Values estimated by a neural network for possibly hypothetical materials (not calculations):

crystal  functional  remark  ΔEc (barrier for electrons) [eV]
a-Hf0.9Ca0.1O1.16N0.5 in contact with GaN  ML-r2SCAN with hybrid band edges  a learned potential made the glass; this method failed a lab check  1.21